Estimated by a model fitted to DFT

Compound & Functional & Remark & Work of separation [J/m²] \\
\hline
Sr3GeO(100) on top of orthorhombic BaTiO3(010) & ML-estimated r2SCAN+rVV10 & - & 1 \\
Zr(0001) on HfO2(210) (polar orthorhombic hafnia structure) & ML-estimated r2SCAN+rVV10 & this method failed a lab check: a work of adhesion's change between two substrates & 2.1 \\
ScGe2(010) on top of Pd(111) & ML-estimated r2SCAN+rVV10 & - & 4 \\
Ta2B(001) on top of TbHg(100) & ML-estimated r2SCAN+rVV10 & - & 3.5 \\
Ba2Bi2O5(10-1) on top of Ge4As2Te7(0001) & ML-estimated r2SCAN+rVV10 & - & 0.3 \\
Nb2O5(110) (B-type pentoxide structure) covered by Cr(110) & ML-estimated r2SCAN+rVV10 & this method failed a lab check: a work of adhesion's change between two substrates & 1.9 \\
Si(110) on top of BaO2(001) & ML-estimated r2SCAN+rVV10 & - & 3.4 \\
Ti3B4(001) on top of Ho(0001) & ML-estimated r2SCAN+rVV10 & - & 2.8 \\
Sc5Si3(0001) on top of TaN(11-20) [P-6m2] & ML-estimated r2SCAN+rVV10 & - & 3.1 \\
Ru(10-11) on top of Hf3Si2(110) & ML-estimated r2SCAN+rVV10 & - & 6 \\
NiAl(110) on top of SnS(100) & ML-estimated r2SCAN+rVV10 & this method failed a lab check: work of separation & 0.9 \\
TiRu(111) on top of MoP2(111) & ML-estimated r2SCAN+rVV10 & - & 4.2 \\
Cmcm TiSi2(001) on P6/mmm ScB2(11-20) & ML-estimated r2SCAN+rVV10 & - & 3.2 \\
V(110) on top of Yb(110) & ML-estimated r2SCAN+rVV10 & - & 2 \\
Cmcm HfSi2(021) on Fm-3m AcH2(110) & ML-estimated r2SCAN+rVV10 & - & 1.4 \\
Bi2Te2S(0001) on top of Bi2Te2Se(0001) & ML-estimated r2SCAN+rVV10 & - & 0.3 \\